Surrogate-model predictions

tetragonal TiAl₃ (001) deposited on orthorhombic V₂MoO₈ (010) was studied in surrogate r²SCAN+rVV10 (remark: this method failed a lab check: work of separation), where its work of interfacial separation equals 3.31 J/m2.
cubic Co (100) deposited on orthorhombic ZnSb (100) was studied in surrogate r²SCAN+rVV10 (remark: this method failed a lab check: work of separation), where its work of interfacial separation equals 2.55 J/m2.
hexagonal Mg (0001) deposited on tetragonal HfO₂ (101) was studied in surrogate r²SCAN+rVV10 (remark: this method failed a lab check: work of separation), where its work of interfacial separation equals 0.84 J/m2.
Within surrogate r²SCAN+rVV10, cubic Ar (100) deposited on cubic ZnTe (110) is found to have a work of interfacial separation of 0.13 J/m2.
Within surrogate r²SCAN+rVV10, cubic KCl (100) deposited on rhombohedral CuGaO₂ (112̄0) is found to have a work of interfacial separation of 0.44 J/m2.
Within surrogate r²SCAN+rVV10, cubic YbIn (111) deposited on monoclinic La₂Si₂O₇ (001) (remark: this method failed a lab check: work of separation) is found to have a work of interfacial separation of 1.77 J/m2.
Within surrogate r²SCAN+rVV10, cubic LaRu₂ (110) deposited on orthorhombic Gd₃NbO₇ (100) (remark: this method failed a lab check: work of separation) is found to have a work of interfacial separation of 2.33 J/m2.
Within surrogate r²SCAN+rVV10, rhombohedral KNdTe₂ (101̄4) deposited on orthorhombic Ca₂Ge (100) is found to have a work of interfacial separation of 0.74 J/m2.